Learned estimates of DFT results for materials that may not exist (not simulated directly):

## Gd2Sc4O9 (P43), at 300 K
ML-DFT-r2SCAN results
median heat-carrier lifetime: 19.0 ps

## MgB$_{2}$Te$_{4}$ (I$\bar{4}$2m), 300 K
ML-r2SCAN+rVV10 results
median heat-carrier lifetime: 22.7 ps

## magnesium zinc mercury telluride Mg$_{4}$Zn$_{3}$HgTe$_{8}$ (Pna2$_{1}$), 300 K
ML-DFT-r2SCAN results
median heat-carrier lifetime: 54 ps

## BaLaAgTe$_{2}$O (Cmcm), 300 K
ML-r2SCAN+rVV10 results
median heat-carrier lifetime: 13.9 ps